# Machine-learning estimates for materials that may not exist

We ran ML-r²SCAN+rVV10 with HSE06 band edges on zircon-type ZrSiO4 (110) covered by body-centered cubic Nb (110) (remark: this method failed a lab check) and found that its Schottky barrier Φ_p is 5.01 eV. When P63/mmc Pm(0001) on I-42d AgGaSe2(101) is calculated with ML-r²SCAN+rVV10 with HSE06 band edges (remark: this method failed a lab check; 4f levels left out), the Schottky barrier Φ_p is 1.32 eV. We ran ML-r²SCAN+rVV10 with HSE06 band edges on P4/mmm CoPt(101) on I4/mmm Ca4As2O(001) (remark: this method failed a lab check) and found that its Schottky barrier Φ_p is 1.30 eV. We ran ML-r²SCAN+rVV10 with HSE06 band edges on I4/mmm VNi3(101) on P42/mnm SnO2(100), fit 2 (remark: this method failed a lab check) and found that its Schottky barrier Φ_p is 3.28 eV. When cubic MgS (100) covered by NaCl-type ErAs (100) is calculated with ML-r²SCAN+rVV10 with HSE06 band edges (remark: this method failed a lab check; 4f levels left out), the Schottky barrier Φ_p is 2.18 eV. When I4/mcm Cr5B3(101) on F-43m BeS(110) is calculated with ML-r²SCAN+rVV10 with HSE06 band edges (remark: this method failed a lab check), the Schottky barrier Φ_p is 2.62 eV. We ran ML-r²SCAN+rVV10 with HSE06 band edges on monoclinic Bi2O3 (10-1) covered by D8m V5Si3 (110) (remark: this method failed a lab check) and found that its Schottky barrier Φ_p is 2.17 eV. We ran ML-r²SCAN+rVV10 with HSE06 band edges on monoclinic V2O5 (001) covered by cubic SrTl (110) (remark: this method failed a lab check) and found that its Schottky barrier Φ_p is 2.52 eV. We ran ML-r²SCAN+rVV10 with HSE06 band edges on monoclinic AlGa3N4 (010) [wurtzite (11-20)] covered by cubic YPt3 (100) (remark: this method failed a lab check) and found that its Schottky barrier Φ_p is 1.89 eV. We ran ML-r²SCAN+rVV10 with HSE06 band edges on ZnBr2 (0001) [P-3m1] covered by cubic LaRh2 (110), lattice match 2 (remark: this method failed a lab check) and found that its Schottky barrier Φ_p is 3.90 eV. We ran ML-r²SCAN+rVV10 with HSE06 band edges on rhombohedral Th3N4 (0001) covered by face-centered cubic Au (100) (remark: this method failed a lab check) and found that its Schottky barrier Φ_p is 0.96 eV. We ran ML-r²SCAN+rVV10 with HSE06 band edges on HfO2 (010) [Pbca] covered by hexagonal MoP (10-10), lattice match 2 (remark: this method failed a lab check) and found that its Schottky barrier Φ_p is 4.19 eV. When B3 BeTe (110) covered by cubic AcH2 (111) is calculated with ML-r²SCAN+rVV10 with HSE06 band edges (remark: this method failed a lab check), the Schottky barrier Φ_p is 1.60 eV. When tetragonal InGaP2 (100) [zincblende (110)] covered by body-centered cubic Mo (110), lattice match 3 is calculated with ML-r²SCAN+rVV10 with HSE06 band edges (remark: this method failed a lab check), the Schottky barrier Φ_p is 1.19 eV. When tetragonal SrS2 (001) covered by D8m W5Si3 (100) is calculated with ML-r²SCAN+rVV10 with HSE06 band edges (remark: this method failed a lab check), the Schottky barrier Φ_p is 0.87 eV. We ran ML-r²SCAN+rVV10 with HSE06 band edges on tetragonal Cu2CdSnS4 (001) covered by cubic RuAl (100) (remark: this method failed a lab check) and found that its Schottky barrier Φ_p is 0.78 eV. When monoclinic La2SiO5 (010) covered by tetragonal ZrAl3 (001) is calculated with ML-r²SCAN+rVV10 with HSE06 band edges (remark: this method failed a lab check), the Schottky barrier Φ_p is 4.39 eV. We ran ML-r²SCAN+rVV10 with HSE06 band edges on cubic VFeSb (110) covered by cubic CoSi2 (110) (remark: this method failed a lab check) and found that its Schottky barrier Φ_p is 0.73 eV. We ran ML-r²SCAN+rVV10 with HSE06 band edges on Cmcm TiSi2(010) on I4/mmm Ba4As2O(001) (remark: this method failed a lab check) and found that its Schottky barrier Φ_p is 0.91 eV. When cubic SnF3 (110) covered by hexagonal Pr (0001) is calculated with ML-r²SCAN+rVV10 with HSE06 band edges (remark: this method failed a lab check; 4f levels left out), the Schottky barrier Φ_p is 3.24 eV. We ran ML-r²SCAN+rVV10 with HSE06 band edges on rhombohedral MoS2 (0001) covered by hexagonal Pd2Ge (10-10) (remark: this method failed a lab check) and found that its Schottky barrier Φ_p is 0.89 eV. We ran ML-r²SCAN+rVV10 with HSE06 band edges on Fd-3m LaRh2(100) on P3121 Se(10-10) (remark: this method failed a lab check) and found that its Schottky barrier Φ_p is 0.57 eV. When orthorhombic CaNb2O4 (010) covered by cubic ScSe (100) is calculated with ML-r²SCAN+rVV10 with HSE06 band edges (remark: this method failed a lab check), the Schottky barrier Φ_p is -0.05 eV. We ran ML-r²SCAN+rVV10 with HSE06 band edges on Fm-3m ScSe(100) on P3121 Se(10-10) (remark: this method failed a lab check) and found that its Schottky barrier Φ_p is 0.59 eV.